Machine-learning estimates, not calculations

Cl on C's site next to Cl on C's site in 3C-SiC in F-43m was studied in ML-estimated HSE06, where its pair binding energy (neutral defects, positive = bound) equals 0.45 eV.

Ru interstitial migration in ZnSe (+3 charge state) was studied in estimated r2SCAN, where its migration barrier equals 1.07 eV.

Sr interstitial migration in trigonal GeO$_{2}$ in P3$_{1}$21, no. 152 (α-quartz, +2 charge state) was studied in surrogate HSE06, where its migration barrier equals 0.47 eV.

As on O's site next to a vacancy of O in Si2N2O in Cmc21 was studied in ML-estimated HSE06, where its pair binding energy (As$_\text{O}^{•}$ + Va$_\text{O}^{×}$ ⇌ (As$_\text{O}$–Va$_\text{O}$)$^{•}$, positive = bound) equals 1.02 eV.

Within ML-predicted HSE06, a Ta–In defect pair (TaMo–InMo) in molybdenite (MoS$_{2}$) in P6$_{3}$/mmc, no. 194 is found to have a pair binding energy (neutral defects, positive = bound) of -0.13 eV.

Within ML-r2SCAN, Si interstitial migration in cubic C in Fd$\bar{3}$m, no. 227 (diamond-cubic, +4 charge state) is found to have a migration barrier of 2.77 eV.

A Ti–Ga defect pair (TiB–GaN) in h-BN in P6$_{3}$/mmc, no. 194 was studied in ML-HSE06 (remark: shallow levels aren't counted), where its (1+/0) donor level below the conduction band equals 3.17 eV.

Within ML-predicted HSE06, a vacancy–Si defect pair (VZn–SiO) in monoclinic ZnGaInO$_{4}$ in P2/m, no. 10 (chemically ordered alloy) (remark: shallow levels aren't counted) is found to have a (5+/4+) transition level above the valence band of 0.5 eV.

Li on Al's site next to Zn on Al's site in alpha-Al2O3 in R-3c was studied in ML-HSE06, where its pair binding energy (Li$_\text{Al}$′ + Zn$_\text{Al}$′ ⇌ (Li$_\text{Al}$–Zn$_\text{Al}$)′′, positive = bound) equals -0.07 eV.

Within ML-predicted HSE06, Cl on O's site next to interstitial N in beta-Ga2O3 in C2/m is found to have a pair binding energy (Cl$_\text{O}^{•}$ + N$_\text{i}$′ ⇌ (Cl$_\text{O}$–N$_\text{i}$)$^{×}$, positive = bound) of 0.6 eV.

Br interstitial migration in CdTe (+1 charge state) was studied in ML-r2SCAN, where its migration barrier equals 0.6 eV.

Within surrogate HSE06, B on Ce's site next to B on Ce's site in ceria (CeO2) in Fm-3m is found to have a pair binding energy (neutral defects, positive = bound) of 1.3 eV.

Within estimated HSE06, a Zn–In defect pair (ZnZr–InZr) in monoclinic ZrO$_{2}$ (remark: shallow levels aren't counted) is found to have a (0/1−) acceptor level below the conduction band of 4.27 eV.

A vacancy–Cl defect pair (VN–ClN) in GaN was studied in ML-predicted HSE06 (remark: shallow levels aren't counted), where its (2+/1+) double donor level above the valence band equals 2.24 eV.

A complex of vanadium in an interstitial position and substitutional Si on the Zn site in ZnO was studied in surrogate HSE06, where its pair binding energy (Si$_\text{Zn}^{••}$ + vanadium$_\text{i}^{•}$ + 2 e⁻ ⇌ (Si$_\text{Zn}$–vanadium$_\text{i}$)$^{•}$, positive = bound) equals -0.36 eV.

Al interstitial migration in monoclinic HfO$_{2}$ in P2$_{1}$/c, no. 14 (monoclinic, -1 charge state) was studied in ML-r2SCAN, where its migration barrier equals 2.14 eV.